Surrogate-model predictions

Within estimated r²SCAN+rVV10, I41/amd ScPO4(110) on Fm-3m SrO(100) is found to have a work of separation of 0.46 J/m².
Within estimated r²SCAN+rVV10, CuAu(101) on SrF2(110) (fluorite structure) (remark: this method failed a lab check: a work of adhesion's change between two substrates) is found to have a work of separation of 0.46 J/m².
NaCl-type NdSb (100) grown on rhombohedral NaLuS2 (0001) was studied in estimated r²SCAN+rVV10 (remark: this method failed a lab check: work of separation), where its work of separation equals 0.37 J/m².
I41/a SrAu2O4(100) on R-3m CuInO2(01-12) was studied in estimated r²SCAN+rVV10, where its work of separation equals 1.68 J/m².